formula; theory; remark; φBn [eV]
monolayer BiOI on Sb(0001); ML-r2SCAN+rVV10 with HSE06 band edges; this method failed a lab check; -0.25
1L SnSe2 contacted by AuIn2(111); ML-r2SCAN+rVV10 with HSE06 band edges; this method failed a lab check; 0.04
1L GaS contacted by Os(10-10); ML-r2SCAN+rVV10 with HSE06 band edges; this method failed a lab check; 0.90
1L ZrSe2 contacted by 1T-TaSe2; ML-r2SCAN+rVV10 with HSE06 band edges; this method failed a lab check; 0.26
1L PtSe2 contacted by HfTe2; ML-r2SCAN+rVV10 with HSE06 band edges; this method failed a lab check; 0.80
1L InSe contacted by W(110); ML-r2SCAN+rVV10 with HSE06 band edges; this method failed a lab check; 1.05
1L ZrNCl contacted by Ti(10-11); ML-r2SCAN+rVV10 with HSE06 band edges; this method failed a lab check; -0.27
1L WS2 contacted by Nb(100); ML-r2SCAN+rVV10 with HSE06 band edges; this method failed a lab check; 0.69
monolayer GeS on Td-WTe2; ML-r2SCAN+rVV10 with HSE06 band edges; this method failed a lab check; 1.58
1L ZrNCl contacted by NiTe2; ML-r2SCAN+rVV10 with HSE06 band edges; this method failed a lab check; 0.25
1L HfSe2 contacted by Ru(10-11); ML-r2SCAN+rVV10 with HSE06 band edges; this method failed a lab check; 0.29
monolayer PdSe2 on Ag(100); ML-r2SCAN+rVV10 with HSE06 band edges; this method failed a lab check; 0.68
1L SnS2 contacted by Pt(110); ML-r2SCAN+rVV10 with HSE06 band edges; this method failed a lab check; 0.34
1L MoS2 contacted by graphite; ML-r2SCAN+rVV10 with HSE06 band edges; this method failed a lab check; 0.37
1L MoSe2 contacted by TaC(100); ML-r2SCAN+rVV10 with HSE06 band edges; this method failed a lab check; 0.30
monolayer Sb2Te3 on TiC(100); ML-r2SCAN+rVV10 with HSE06 band edges; this method failed a lab check; 0.01
monolayer MoSSe (Se side down) on V(110); ML-r2SCAN+rVV10 with HSE06 band edges; this method failed a lab check; 0.97
1L WSSe (S side down) contacted by In(001); ML-r2SCAN+rVV10 with HSE06 band edges; this method failed a lab check; 0.36
1L InSe contacted by Mo(100); ML-r2SCAN+rVV10 with HSE06 band edges; this method failed a lab check; 1.05
1L ZrSe2 contacted by TiN(100); ML-r2SCAN+rVV10 with HSE06 band edges; this method failed a lab check; 0.18
monolayer ZrS3 on HfSiS; ML-r2SCAN+rVV10 with HSE06 band edges; this method failed a lab check; 0.19
1L BiOI contacted by Ga(010); ML-r2SCAN+rVV10 with HSE06 band edges; this method failed a lab check; -0.36
1L ZrS3 contacted by Mo(111); ML-r2SCAN+rVV10 with HSE06 band edges; this method failed a lab check; 0.03
1L SnS contacted by Ru(11-20); ML-r2SCAN+rVV10 with HSE06 band edges; this method failed a lab check; 0.65
monolayer HfS2 on Ni(100); ML-r2SCAN+rVV10 with HSE06 band edges; this method failed a lab check; 0.43
1L ZrSe2 contacted by VSe2; ML-r2SCAN+rVV10 with HSE06 band edges; this method failed a lab check; 0.36
monolayer PbI2 on PtTe; ML-r2SCAN+rVV10 with HSE06 band edges; this method failed a lab check; 0.56
1L WSSe (Se side down) contacted by Rh(111); ML-r2SCAN+rVV10 with HSE06 band edges; this method failed a lab check; 1.14
monolayer PtSe2 on Ga(010); ML-r2SCAN+rVV10 with HSE06 band edges; this method failed a lab check; 0.89
1L SnSe contacted by RhTe2; ML-r2SCAN+rVV10 with HSE06 band edges; this method failed a lab check; 1.31
1L TiS3 contacted by VSe2; ML-r2SCAN+rVV10 with HSE06 band edges; this method failed a lab check; 0.55
1L PtS2 contacted by Os(10-10); ML-r2SCAN+rVV10 with HSE06 band edges; this method failed a lab check; 1.52